Estimates for ideal, clean interfaces

| crystal | functional | remark | result |
|---|---|---|---|
| P63/mmc Cr2AlC(0001) on Fd-3m Si(110) | ML-predicted r2SCAN+rVV10 | this method failed a lab check: work of separation | interface separation energy 4.14 J/m² |
| Zr(0001) on ZrSiO4(100) (zircon structure) | ML-predicted r2SCAN+rVV10 | this method failed a lab check: a work of adhesion's change between two substrates | work of interfacial separation per unit area 1.86 J/m² |
| Cc Cu2SiSe3(010) on P42/mnm SnO2(110) | ML-predicted r2SCAN+rVV10 | - | interface separation energy 1.03 J/m² |
| cubic V (100)/hexagonal MoP (10-10) interface | ML-predicted r2SCAN+rVV10 | - | interface separation energy 4.25 J/m² |